Surrogate-model predictions

Within ML-r²SCAN+rVV10, Fm-3m titanium nitride (100) on a Cmcm indium(I) bromide (010) substrate (remark: this method failed a lab check: work of separation) is found to have a work of separation (WoS) of 0.52 J/m2.
F-43m zinc sulfide (111)B on a P-3m1 CaMg2Bi2(0001) substrate was studied in ML-r²SCAN+rVV10, where its work of separation (WoS) equals 1.07 J/m2.
Within ML-r²SCAN+rVV10, Fm-3m copper(110) on a P63mc copper(I) iodide (10-10) substrate (remark: this method failed a lab check: work of separation) is found to have a work of separation (WoS) of 1.28 J/m2.
Pm-3m FeNi3(111) on a Cmcm CsCuO(110) substrate was studied in ML-r²SCAN+rVV10 (remark: this method failed a lab check: work of separation), where its work of separation (WoS) equals 0.56 J/m2.
Pm-3m YPd3(111) on a P63/mmc titanium(0001) substrate was studied in ML-r²SCAN+rVV10, where its work of separation (WoS) equals 4.14 J/m2.
Within ML-r²SCAN+rVV10, Pm-3m PdCu3(100) on a R-3c titanium(III) oxide (0001) substrate is found to have a work of separation (WoS) of 2.31 J/m2.
Within ML-r²SCAN+rVV10, Pm-3m iron rhodium (110) on a P4/mmm potassium tetrachloropalladate(II) (201) substrate (remark: this method failed a lab check: work of separation) is found to have a work of separation (WoS) of 1.1 J/m2.
Pm-3m HfIr3(100) on Fm-3m LaMg3(110) was studied in ML-r²SCAN+rVV10, where its work of separation (WoS) equals 4 J/m2.
Within ML-r²SCAN+rVV10, P63/mmc AuSn(0001) on a P6/mmm niobium diboride (0001) substrate is found to have a work of separation (WoS) of 3.38 J/m2.
I4/mmm VNi3(112) on P42/mnm SnO2(100) was studied in ML-r²SCAN+rVV10 (remark: this method failed a lab check: work of separation), where its work of separation (WoS) equals 2.95 J/m2.
P63/mmc SrIn2P2(0001) on a P63/mmc tungsten disulfide (0001) substrate was studied in ML-r²SCAN+rVV10, where its work of separation (WoS) equals 0.56 J/m2.
I4/mcm diiron boride (101) on a Pnma Sr2Sn(001) substrate was studied in ML-r²SCAN+rVV10 (remark: this method failed a lab check: work of separation), where its work of separation (WoS) equals 1.62 J/m2.
Within ML-r²SCAN+rVV10, P63/mmc silver cobalt oxide (10-10) on a Fm-3m strontium fluoride (110) substrate is found to have a work of separation (WoS) of 0.65 J/m2.
P63/mmc Ta3AlC2(0001) on R-3m PtCoO2(01-12) was studied in ML-r²SCAN+rVV10, where its work of separation (WoS) equals 4.17 J/m2.
Within ML-r²SCAN+rVV10, I-42d MgSiAs2(001) on Pm-3m CsBr(100) is found to have a work of separation (WoS) of 0.8 J/m2.
Pnma Nb2C(100) on P63/mmc Ru2B3(10-10) was studied in ML-r²SCAN+rVV10, where its work of separation (WoS) equals 3.98 J/m2.
Pm-3n Mo3Ga(110) on a F-43m silicon carbide (110) substrate was studied in ML-r²SCAN+rVV10 (remark: this method failed a lab check: work of separation), where its work of separation (WoS) equals 4.02 J/m2.
Fm-3m copper(110) on a R3m molybdenum disulfide (0001) substrate was studied in ML-r²SCAN+rVV10 (remark: this method failed a lab check: work of separation), where its work of separation (WoS) equals 1.17 J/m2.
Within ML-r²SCAN+rVV10, P42/mnm MgSb2O6(100) on Pn-3m Ag2O(100) is found to have a work of separation (WoS) of 1.65 J/m2.
Within ML-r²SCAN+rVV10, Fm-3m aluminum(111) on a Pnma titanium monosilicide (210) substrate is found to have a work of separation (WoS) of 2.08 J/m2.
Within ML-r²SCAN+rVV10, Fm-3m Pt(111) on P63mc GaN(10-10) (remark: this method failed a lab check: work of separation) is found to have a work of separation (WoS) of 2.49 J/m2.
Within ML-r²SCAN+rVV10, P21/m ZrTe3(001) on I41/amd Mo2N(001) is found to have a work of separation (WoS) of 1.59 J/m2.
Within ML-r²SCAN+rVV10, P3121 IrGe4(10-10) on Pmc21 AlGaN2(010) [wurtzite (10-10)] (remark: this method failed a lab check: work of separation) is found to have a work of separation (WoS) of 1.81 J/m2.
Within ML-r²SCAN+rVV10, I41/amd YSi2(001) on P-6m2 WC(10-11) is found to have a work of separation (WoS) of 3.65 J/m2.
I4/mcm copper dialuminide (101) on a Pnma BaCu2S2(001) substrate was studied in ML-r²SCAN+rVV10 (remark: this method failed a lab check: work of separation), where its work of separation (WoS) equals 2.16 J/m2.
Pm-3m Ti3AlC(100) on a Pbcm thallium fluoride (100) substrate was studied in ML-r²SCAN+rVV10 (remark: this method failed a lab check: work of separation), where its work of separation (WoS) equals 0.6 J/m2.
Fm-3m tantalum nitride (100) on a R-3m barium hexafluorosilicate (10-10) substrate was studied in ML-r²SCAN+rVV10 (remark: this method failed a lab check: work of separation), where its work of separation (WoS) equals 0.67 J/m2.
I-42m NiSi3P4(100) on a Pca21 hafnium oxide (100) substrate was studied in ML-r²SCAN+rVV10, where its work of separation (WoS) equals 0.69 J/m2.
Within ML-r²SCAN+rVV10, Im-3m Ir3Ge7(110) on R32 Ni3Se2(10-11) is found to have a work of separation (WoS) of 1.59 J/m2.
Pm-3m TiTc(111) on a Fm-3m lithium bromide (110) substrate was studied in ML-r²SCAN+rVV10 (remark: this method failed a lab check: work of separation), where its work of separation (WoS) equals 0.72 J/m2.
P63mc Ru7B3(10-10) on I4/mmm Y2BiO2(101) was studied in ML-r²SCAN+rVV10, where its work of separation (WoS) equals 2.17 J/m2.
Within ML-r²SCAN+rVV10, Pnma lanthanum scandate (001) on a C2/m gallium oxide (100) substrate is found to have a work of separation (WoS) of 1.06 J/m2.